CaGaO(BO3) in Pnma, no. 62 was studied in ML-r2SCAN meta-GGA, where its ionic permittivity equals 6.4.